| compound | symmetry | method | modulus of rigidity (G) [GPa] |
|---|---|---|---|
| CuNiGeMoPd3 | Pnma | ML-DFT (r2SCAN) | 63 |